# Approximate values from a learned model for materials that may not exist

Task: estimate the ML-r²SCAN result for the (110) face of cubic AlTaTc2 [#225].
Answer: E_vac − E_F 4.70 eV

Task: estimate the ML-r²SCAN+rVV10 result for amorphous Ge20Sb11S59Te10 (remark: a learned potential made the glass).
Answer: Young modulus 16.3 GPa